None of the values below was calculated or measured; each is a machine-learned estimate of what the named method would yield. Some random noise has been added.

In this work, the pair dissociation energy (energy needed to split the neutral pair into isolated neutral defects) for zinc-blende GaSb with the Cr_i defect sitting right next to one S atom in an interstitial position at the surrogate HSE06 level is 1.3 eV.
Within the surrogate HSE06 approximation, the binding energy (energy released when two neutral defects form a neutral pair) for substitutional Se on the C site as a nearest neighbour of the Ti interstitial in diamond takes the value 1.2 eV.
The surrogate HSE06 number for the pair dissociation energy (energy needed to split the neutral pair into isolated neutral defects) of the nearest-neighbour pair of a vacant Ga site and Ta substituting for Ga in zinc-blende GaP is about 2.46 eV.
Evaluating the neutral-state binding energy for an empty Al lattice site next to one Ge atom in place of a host La atom in LaAlO3 (R-3c) with surrogate HSE06 gives 4.25 eV.
With exchange and correlation described by surrogate HSE06, the neutral complex binding energy for the nearest-neighbour pair of B substituting for Ga and substitutional S on the P site in GaP is 0.4 eV.
Based on surrogate HSE06, the neutral-pair binding energy for vanadium at an interstitial site as a nearest neighbour of a single Mg atom replacing Ti in rutile TiO2 is estimated at 5.08 eV.
What does surrogate HSE06 give for the neutral complex binding energy of the nearest-neighbour configuration of the F interstitial and P at a site normally held by O in rutile TiO2? 3.51 eV.
Note that the surrogate HSE06 binding energy for one Cl atom in an interstitial position adjacent to an interstitial N atom in SnO (P4/nmm) (remark: all defects neutral) is 0.5 eV.
The surrogate HSE06 number for the binding energy (energy released when two neutral defects form a neutral pair) of one Mn atom in an interstitial position directly beside In on the Zn sublattice in wurtzite ZnO is 0.5 eV.
For Te occupying one O site paired with interstitial Pt at nearest-neighbour distance in rutile GeO2, the surrogate HSE06 neutral-state binding energy is 1.1 eV.
The pair binding strength (energy by which the neutral pair lies below its separate neutral constituents) for one N atom adsorbed on the sheet and a single Ru atom replacing Te side by side in monolayer MoTe2, according to surrogate HSE06, is 2.2 eV.
The value we adopt for the surrogate HSE06 pair binding energy (energy of the isolated neutral defects minus that of the neutral pair) of N occupying one O site paired with the Sc vacancy at nearest-neighbour distance in Sc2O3 (Ia-3) is 0.98 eV.
